Rough figures, taken from calculations and perturbed at random

| compound | space group | system | method | remark | result |
|---|---|---|---|---|---|
| 4H-carborundum | - | V_Si–B_C complex | approximate hybrid DFT (HSE06) | B_C–v_Si can rearrange into a lower defect; v_Si can rearrange into a lower defect | complex binding energy for p-type limit, EF = Ev (positive if bound) 2.73 eV |
| HfZrO4 | Pc | La on Zr's site next to W on Hf's site, an ordered alloy | approximate hybrid DFT (HSE06) | some electrons of La_Zr–W_Hf(-4) may be the host's own; some electrons of W_Hf(-3) may be the host's own | complex binding energy for (La_Zr-W_Hf)⁴⁻ formed from La_Zr¹⁻ + W_Hf³⁻ (positive if bound) 0.16 eV |
| gallium mononitride (GaN) | - | Mg_Ga–Cd_Ga complex | approximate hybrid DFT (HSE06) | - | complex binding energy for neutral defects (positive if bound) 0.24 eV |
| β-gallium sesquioxide | C2/m, monoclinic | Zn_Ga–Li_Ga complex | approximate hybrid DFT (HSE06) | - | complex binding energy for EF = Ev + Eg/2 (positive if bound) -0.58 eV |
| diamond cubic Si | Fd-3m | Al on Si's site next to Zn on Si's site | approximate hybrid DFT (HSE06) | - | complex binding energy for EF = Ev + Eg/2 (positive if bound) 0.36 eV |
| m-hafnium(IV) oxide | - | Nᵢ–Nb_Hf complex | approximate hybrid DFT (HSE06) | Nb_Hf–N_i(-2) can rearrange into a lower defect; Nb_Hf–N_i can rearrange into a lower defect; N_i(-3) can rearrange into a lower defect; the host may rearrange around N_i(-3); N_i can rearrange into a lower defect | complex binding energy for (Nb_Hf-Nᵢ)²⁻ formed from Nb_Hf¹⁺ + Nᵢ³⁻ (positive if bound) 1.32 eV |
| zinc-blende GaAs | F-43m | Sn on Ga's site next to Sn on Ga's site | approximate hybrid DFT (HSE06) | - | complex binding energy for (Sn_Ga-Sn_Ga)²⁺ formed from Sn_Ga¹⁺ + Sn_Ga¹⁺ (positive if bound) 0.11 eV |
| monoclinic ZrO2 | P21/c | Ti on Zr's site next to interstitial F | approximate hybrid DFT (HSE06) | the host may rearrange around Ti_Zr–F_i(0); Ti_Zr–F_i can rearrange into a lower defect; the host may rearrange around F_i(0); F_i can rearrange into a lower defect | complex binding energy for (Ti_Zr-Fᵢ)⁰ formed from Ti_Zr⁰ + Fᵢ⁰ (positive if bound) 0.13 eV |
| α-quartz SiO2 | P3221 | C on Si's site next to Sn on Si's site | approximate hybrid DFT (HSE06) | the host may rearrange around C_Si–Sn_Si(-1) | complex binding energy for (C_Si-Sn_Si)¹⁻ formed from C_Si⁰ + Sn_Si¹⁻ (positive if bound) 1.27 eV |